Neural-network predictions for materials that may not exist (not calculations):

ML-r²SCAN run on film of LaSi on 3C-SiC(001) finished: interface energy = 1.74 J/m²
ML-r²SCAN run on film of TiAl2 on GaN(0001) finished: interface energy = -0.64 J/m²